Surrogate-model predictions for materials that may not exist (not first-principles results)

[ML-r²SCAN with HSE06 band edges] orthorhombic LaGaO3 [Pnma], Mg_{Ga}, in the growth regime where the defect forms most readily (remark: further charges may be stable): defect formation energy of the -1 charge state for EF at the valence band edge = 2.1 eV
[ML-r²SCAN+rVV10 and r²SCAN] hexagonal RbBaBi [P-62m]: maximum piezoelectric energy-harvesting figure of merit (FOM) = 0.1 GPa